ML-r2SCAN+rVV10 with HSE06 band edges gives AlN(0001)A (P6₃mc) on top of BiInO₃(010) (Pna2₁) a hole barrier from AlN into BiInO₃ of -0.33 eV.
ML-r2SCAN+rVV10 with HSE06 band edges predicts that Na₃OCl(110) (Pm3̄m) on top of ScCl₃(0001) (R3̄) has a hole barrier from Na₃OCl into ScCl₃ of 3.63 eV.
ML-r2SCAN+rVV10 with HSE06 band edges gives BaSiO₃(001) (P2₁2₁2₁) on top of Cu₂ZnSnS₄(100) (I4̄) a hole barrier from BaSiO₃ into Cu₂ZnSnS₄ of -1.48 eV.
ML-r2SCAN+rVV10 with HSE06 band edges gives Fdd2 Ba3P4(100) on P63/mmc YCuO2(11-22) a hole barrier from Ba₃P₄ into YCuO₂ of 1.60 eV.
ML-r2SCAN+rVV10 with HSE06 band edges predicts that BiO₂(111) (C2/c) on top of Bi₂Te₂Se(0001) (R3̄m) has a hole barrier from BiO₂ into Bi₂Te₂Se of -1.94 eV.
ML-r2SCAN+rVV10 with HSE06 band edges gives ZrSe₃(001) (P2₁/m) on top of K₂HgO₂(001) (I4/mmm) a hole barrier from ZrSe₃ into K₂HgO₂ of -0.11 eV.
ML-r2SCAN+rVV10 with HSE06 band edges gives Fm-3m Na2S(111) on Fd-3m Si(100), fit 4 a hole barrier from Na₂S into Si of -2.14 eV.
ML-r2SCAN+rVV10 with HSE06 band edges gives GeTe(112̄0) (R3m) on top of SrF₂(110) (Fm3̄m) a hole barrier from GeTe into SrF₂ of 4.83 eV.
ML-r2SCAN+rVV10 with HSE06 band edges predicts that Cu₂HgSiS₄(110) (Pmn2₁) on top of MoTe₂(0001) (P6₃/mmc) has a hole barrier from Cu₂HgSiS₄ into MoTe₂ of -0.23 eV.
ML-r2SCAN+rVV10 with HSE06 band edges predicts that MgF₂(100) (P4₂/mnm) on top of CuGaS₂(101) (I4̄2d) has a hole barrier from MgF₂ into CuGaS₂ of -5.80 eV.
ML-r2SCAN+rVV10 with HSE06 band edges gives AgCuS(100) (Cmcm) on top of Ag₂BaSnSe₄(010) (I222) a hole barrier from AgCuS into Ag₂BaSnSe₄ of -0.25 eV.
ML-r2SCAN+rVV10 with HSE06 band edges gives Mg₃Nb₆O₁₁(0001) (P3̄m1) on top of RbTmS₂(101̄4) (R3̄m) (remark: 4f levels left out) a hole barrier from Mg₃Nb₆O₁₁ into RbTmS₂ of 1.92 eV.
ML-r2SCAN+rVV10 with HSE06 band edges predicts that BaNiO₃(112̄0) (P6₃/mmc) on top of Si(111) (Fd3̄m) has a hole barrier from BaNiO₃ into Si of -2.07 eV.
ML-r2SCAN+rVV10 with HSE06 band edges predicts that AgAlS₂(110) (I4̄2d) on top of ScPtSb(110) (F4̄3m) has a hole barrier from AgAlS₂ into ScPtSb of -2.01 eV.
ML-r2SCAN+rVV10 with HSE06 band edges predicts that InS(101) (Pnnm) on top of K₂PtCl₄(001) (P4/mmm) has a hole barrier from InS into K₂PtCl₄ of 0.92 eV.
ML-r2SCAN+rVV10 with HSE06 band edges predicts that Pnma SrHfO3(010) on F-43m GaAs(100) has a hole barrier from SrHfO₃ into GaAs of -2.74 eV.
ML-r2SCAN+rVV10 with HSE06 band edges predicts that Sb₂Te₃(0001) (R3̄m) on top of SnO(001) (P4/nmm) has a hole barrier from Sb₂Te₃ into SnO of -0.22 eV.
ML-r2SCAN+rVV10 with HSE06 band edges gives AgGaTe₂(110) (I4̄2d) on top of TmN(100) (Fm3̄m) (remark: 4f levels left out) a hole barrier from AgGaTe₂ into TmN of 0.25 eV.
ML-r2SCAN+rVV10 with HSE06 band edges predicts that ZnSe(110) (F4̄3m) on top of Ca₃GeO(110) (Imma) has a hole barrier from ZnSe into Ca₃GeO of -1.98 eV.
ML-r2SCAN+rVV10 with HSE06 band edges gives Li₃NbO₄(100) (I4̄3m) on top of ScAlN₂(010) (Pmc2₁) [wurtzite (10-10)] a hole barrier from Li₃NbO₄ into ScAlN₂ of -2.53 eV.
ML-r2SCAN+rVV10 with HSE06 band edges predicts that F-43m InSb(110) on Fm-3m KI(100) has a hole barrier from InSb into KI of 2.07 eV.
ML-r2SCAN+rVV10 with HSE06 band edges gives R-3m BaGeF6(01-12) on I41/amd HfSiO4(110) a hole barrier from BaGeF₆ into HfSiO₄ of -1.97 eV.
ML-r2SCAN+rVV10 with HSE06 band edges gives ZnTiO₃(0001) (R3̄) on top of CuInSe₂(103) (I4̄2d), coincidence cell 2 a hole barrier from ZnTiO₃ into CuInSe₂ of -2.23 eV.
ML-r2SCAN+rVV10 with HSE06 band edges gives TiO₂(112) (I4₁/amd) on top of Ag₂O(100) (Pn3̄m) a hole barrier from TiO₂ into Ag₂O of -1.53 eV.
ML-r2SCAN+rVV10 with HSE06 band edges gives CsCl(100) (Pm3̄m) on top of PbTiO₃(210) (P4mm) a hole barrier from CsCl into PbTiO₃ of -1.95 eV.
ML-r2SCAN+rVV10 with HSE06 band edges predicts that GaSb(110) (F4̄3m) on top of Cu₂ZnSnS₄(100) (I4̄) has a hole barrier from GaSb into Cu₂ZnSnS₄ of 0.80 eV.
ML-r2SCAN+rVV10 with HSE06 band edges gives Pm-3m LaAlO3(110) on P63/mmc MoTe2(0001) a hole barrier from LaAlO₃ into MoTe₂ of -2.30 eV.
ML-r2SCAN+rVV10 with HSE06 band edges gives InP(100) (F4̄3m) on top of CdZnTe₂(001) (P4̄m2) [zincblende (100)], coincidence cell 2 a hole barrier from InP into CdZnTe₂ of -0.21 eV.
ML-r2SCAN+rVV10 with HSE06 band edges predicts that Ba₂Bi₂O₅(100) (P2₁/c) on top of BaSnO₃(110) (Pm3̄m) has a hole barrier from Ba₂Bi₂O₅ into BaSnO₃ of 1.62 eV.
ML-r2SCAN+rVV10 with HSE06 band edges gives Fm-3m SrF2(111) on Pnma SrZrO3(010), fit 2 a hole barrier from SrF₂ into SrZrO₃ of -2.91 eV.
ML-r2SCAN+rVV10 with HSE06 band edges gives MgCl₂(0001) (P3̄m1) on top of Ba₂ZnN₂(001) (I4/mmm) a hole barrier from MgCl₂ into Ba₂ZnN₂ of -6.18 eV.
ML-r2SCAN+rVV10 with HSE06 band edges predicts that I-43d Bi4Ge3O12(100) on R-3m Ca2PI(10-11) has a hole barrier from Bi₄Ge₃O₁₂ into Ca₂PI of -2.41 eV.